{"formula": "LiOH bilayer", "xc": "ML-r2SCAN+rVV10", "remark": "this method failed a lab check", "W_sep [J m⁻²]": 0.307}
{"formula": "CuTiBr7", "sg": "Imma", "xc": "ML-r2SCAN meta-GGA", "shear modulus μ [GPa]": 4.87}
{"formula": "Mg2Sr3Sb4", "sg": "P21/c", "case": "O on Sb's site, in the growth that favours it most", "xc": "ML-r2SCAN+rVV10 with HSE06 band edges", "remark": "further charges may be stable", "formation energy ΔEf with the Fermi level at the center of the bandgap [eV]": 2.37}
{"formula": "amorphous Ge0.93N0.07", "xc": "ML-r2SCAN+rVV10", "remark": "a learned potential made the glass", "ΔEf [eV/atom]": 0.19}